Estimates from a network trained on simulations:

ML-DFT (r2SCAN) gives amorphous HfPbGeOx (Hf:Pb:Ge = 80:17:3) (remark: a learned potential made the glass) an ε_s of 20.
ML-DFT (r2SCAN) predicts that amorphous Y₀.₄₈Hf₀.₄₆Si₀.₀₆Ox (remark: a learned potential made the glass) has an ε_s of 18.
ML-DFT (r2SCAN) gives amorphous hafnium zirconium silicon oxide (Zr/(Hf+Zr+Si) = 0.37, Si/(Hf+Zr+Si) = 0.25) (remark: a learned potential made the glass) an ε_s of 15.
ML-DFT (r2SCAN) predicts that amorphous Zn–Ge–Te (10 at.% Zn, 21 at.% Ge and 69 at.% Te) (remark: a learned potential made the glass) has an ε_s of 25.
ML-DFT (r2SCAN) gives amorphous Mg–As–Te (13 at.% Mg, 21 at.% As and 66 at.% Te) (remark: a learned potential made the glass) an ε_s of 25.
ML-DFT (r2SCAN) gives amorphous Si62Ti38 oxynitride with 37% N (remark: a learned potential made the glass) an ε_s of 11.
ML-DFT (r2SCAN) predicts that amorphous Te₀.₆₈In₀.₁₆Sc₀.₀₉Ga₀.₀₇Ox (remark: a learned potential made the glass) has an ε_s of 18.
ML-DFT (r2SCAN) predicts that amorphous tellurium hafnium oxide (Hf/(Te+Hf) = 0.27) (remark: a learned potential made the glass) has an ε_s of 18.
ML-DFT (r2SCAN) gives amorphous Si-B-Y-O-N (cation ratio Si:B:Y = 50:34:16, N/(N+O) = 0.66) (remark: a learned potential made the glass) an ε_s of 9.
ML-DFT (r2SCAN) predicts that amorphous Al-Ba-Nb-O-N (cation ratio Al:Ba:Nb = 69:22:9, N/(N+O) = 0.13) (remark: a learned potential made the glass) has an ε_s of 11.
ML-DFT (r2SCAN) gives amorphous Zr69H22Hf9 oxide (remark: a learned potential made the glass) an ε_s of 21.
ML-DFT (r2SCAN) gives amorphous Ni75Bi25 oxide (remark: a learned potential made the glass) an ε_s of 17.
ML-DFT (r2SCAN) gives amorphous Si52B33Mg15 oxynitride with 6% N (remark: a learned potential made the glass) an ε_s of 4.7.
ML-DFT (r2SCAN) predicts that amorphous Si-Ca-B-Al-O-N (cation ratio Si:Ca:B:Al = 39:27:21:13, N/(N+O) = 0.28) (remark: a learned potential made the glass) has an ε_s of 8.
ML-DFT (r2SCAN) gives amorphous Al-Mg-O-N (cation ratio Al:Mg = 61:39, N/(N+O) = 0.2) (remark: a learned potential made the glass) an ε_s of 9.
ML-DFT (r2SCAN) predicts that amorphous In₀.₅Zn₀.₃₄Hf₀.₁Sn₀.₀₆Ox (remark: a learned potential made the glass) has an ε_s of 16.
ML-DFT (r2SCAN) gives amorphous Si₀.₇Ba₀.₁₆Al₀.₀₉Zr₀.₀₅Ox (remark: a learned potential made the glass) an ε_s of 6.6.
ML-DFT (r2SCAN) gives amorphous Al-Si-Hf-O-N (cation ratio Al:Si:Hf = 64:27:9, N/(N+O) = 0.46) (remark: a learned potential made the glass) an ε_s of 10.
ML-DFT (r2SCAN) gives amorphous Ta₀.₆Bi₀.₄Ox (remark: a learned potential made the glass) an ε_s of 24.
ML-DFT (r2SCAN) predicts that amorphous Ba-Al-Si-O-N (cation ratio Ba:Al:Si = 53:33:14, N/(N+O) = 0.33) (remark: a learned potential made the glass) has an ε_s of 15.
ML-DFT (r2SCAN) gives amorphous Te74N26 oxide (remark: a learned potential made the glass) an ε_s of 22.
ML-DFT (r2SCAN) predicts that amorphous Si₀.₄₇Mg₀.₃₇B₀.₁₆Ox (remark: a learned potential made the glass) has an ε_s of 6.0.
ML-DFT (r2SCAN) gives amorphous Al-Si-O-N (cation ratio Al:Si = 84:16, N/(N+O) = 0.5) (remark: a learned potential made the glass) an ε_s of 9.
ML-DFT (r2SCAN) gives amorphous Zn64Ge25N11 oxide (remark: a learned potential made the glass) an ε_s of 11.